Estimates from a network trained on simulations for real and hypothetical materials (not calculations)

[ML-r²SCAN+rVV10 on a learned potential's paths] Ca3Al2As4 (C2/c, #15), Ca vacancy hopping, ion charge: 2, path: the easiest: migration barrier = 0.92 eV